Learned estimates of DFT results for real and hypothetical materials:

We ran ML-r2SCAN meta-GGA on SrBeO₂ (strontium beryllium oxide) (Pna2₁) and found that its phonon band centre is 417 cm-1.
We ran ML-r2SCAN meta-GGA on KLuPaNbO₇ (P1̄) (at T = 300 K) and found that its lattice heat diffusivity is 1.17 mm²/s.